{"formula": "Ba3AsN", "sg": "Pm-3m, #221", "xc": "ML-HSE06", "heat of formation [eV atom⁻¹]": -0.84}
{"formula": "Lu2TiO5", "sg": "C2/c, #15", "xc": "ML-r2SCAN", "heat of formation [eV atom⁻¹]": -3.65}
{"formula": "Sr3Cr2O7", "sg": "Cmc2_1, #36", "xc": "ML-r2SCAN+U", "heat of formation [eV atom⁻¹]": -2.73}
{"formula": "Mg27Mn6Cu3Te2Pd4", "sg": "I-4, #82", "xc": "ML-r2SCAN", "heat of formation [eV atom⁻¹]": -0.21}
{"formula": "Hf9H16S2O3", "sg": "P-1, #2", "xc": "ML-r2SCAN+rVV10", "heat of formation [eV atom⁻¹]": -1.10}
{"formula": "UNb2Ni3O15", "sg": "R-3m, #166", "xc": "ML-r2SCAN+U", "heat of formation [eV atom⁻¹]": -1.85}
{"formula": "Ca2Zn5Al3", "sg": "P-4m2", "xc": "ML-r2SCAN", "heat of formation [eV atom⁻¹]": -0.26}
{"formula": "Ga7Te10", "sg": "R32, #155", "xc": "ML-HSE06+D3", "heat of formation [eV atom⁻¹]": -0.38}
{"formula": "Al3In3As2Se12", "sg": "P-1", "xc": "ML-r2SCAN+rVV10", "heat of formation [eV atom⁻¹]": -0.63}
{"formula": "Hf25Ga12Cu5Pt8", "sg": "Imm2", "xc": "ML-r2SCAN", "heat of formation [eV atom⁻¹]": -0.69}
{"formula": "Sc4CoAg", "sg": "F-43m", "xc": "ML-r2SCAN", "heat of formation [eV atom⁻¹]": -0.19}
{"formula": "Nb5Ge6", "sg": "P-6m2", "xc": "ML-r2SCAN+U", "heat of formation [eV atom⁻¹]": -0.32}
{"formula": "Sr2Hf3Mg7As4", "sg": "P-6m2, #187", "xc": "ML-r2SCAN", "heat of formation [eV atom⁻¹]": -0.56}
{"formula": "CrRuF6", "sg": "R-3, #148", "xc": "ML-r2SCAN+U", "heat of formation [eV atom⁻¹]": -2.43}
{"formula": "LiCdAlS3", "sg": "Cc, #9", "xc": "ML-r2SCAN+rVV10", "heat of formation [eV atom⁻¹]": -1.24}
{"formula": "Sr2Cu(HSO3)2(SO3)2", "sg": "P-1", "xc": "ML-r2SCAN+U", "heat of formation [eV atom⁻¹]": -1.81}
{"formula": "C10H8I2CuN2", "sg": "P2_1, #4", "xc": "ML-r2SCAN+rVV10", "heat of formation [eV atom⁻¹]": 0.00}
{"formula": "Cs2LaLi2O7", "sg": "Cmcm, #63", "xc": "ML-r2SCAN+rVV10", "heat of formation [eV atom⁻¹]": -1.73}
{"formula": "melilite-type Pb2ZnSi2O7", "xc": "ML-r2SCAN", "heat of formation [eV atom⁻¹]": -2.25}
{"formula": "Cu3Sb3SO2", "sg": "P1, #1", "xc": "ML-r2SCAN+rVV10", "heat of formation [eV atom⁻¹]": -0.50}
{"formula": "Ta10Au3Zn4GaAl2As10", "sg": "C2", "xc": "ML-HSE06", "heat of formation [eV atom⁻¹]": -0.40}
{"formula": "Li4Ti6Be14ZnSi5", "sg": "F-43m, #216", "xc": "ML-r2SCAN", "heat of formation [eV atom⁻¹]": -0.31}
{"formula": "Ta4MoS10", "sg": "R3m, #160", "xc": "ML-r2SCAN+rVV10", "heat of formation [eV atom⁻¹]": -1.16}
{"formula": "KMoAs", "sg": "P6_3/m, #176", "xc": "ML-HSE06+D3", "heat of formation [eV atom⁻¹]": -0.34}
{"formula": "PdZnAl", "sg": "I4mm, #107", "xc": "ML-r2SCAN", "heat of formation [eV atom⁻¹]": -0.53}
{"formula": "Tl2Ag16Bi4Se7", "sg": "R-3m", "xc": "ML-r2SCAN+rVV10", "heat of formation [eV atom⁻¹]": -0.10}
{"formula": "Y3Zn2Co6Ir4Rh3", "sg": "Pmmn, #59", "xc": "ML-r2SCAN", "heat of formation [eV atom⁻¹]": -0.35}
{"formula": "AlCrTe2", "sg": "P-3m1", "xc": "ML-r2SCAN", "heat of formation [eV atom⁻¹]": -0.30}
{"formula": "VMn6S8", "sg": "P1, #1", "xc": "ML-r2SCAN", "heat of formation [eV atom⁻¹]": -1.05}
{"formula": "ScMn7Al4Co4", "sg": "P21/m", "xc": "ML-r2SCAN", "heat of formation [eV atom⁻¹]": -0.25}
{"formula": "Y2TiIr5B2", "sg": "P4/mbm, #127", "xc": "ML-r2SCAN", "heat of formation [eV atom⁻¹]": -0.89}
{"formula": "TiCu3P2", "sg": "P4/mmm", "xc": "ML-r2SCAN+rVV10", "heat of formation [eV atom⁻¹]": -0.37}